Machine-learning estimates, not calculations

compound, space group, case, theory, remark, result
cubic diamond (C), -, complex formed by a substitutional oxygen impurity and the lithium interstitial, ML-HSE06, shallow levels aren't counted, (2+/+) charge transition level below the CBM 5.09 eV
tungstenite (WS2), P63/mmc, complex formed by substitutional calcium on the tungsten site and substitutional gallium on the sulfur site, estimated HSE06, shallow levels aren't counted, (2+/+) charge transition level below the CBM 1.49 eV
alpha-Al2O3, R-3c, As on Al's site next to B on Al's site, ML-HSE06, shallow levels aren't counted, (3+/2+) charge transition level below the CBM 8.09 eV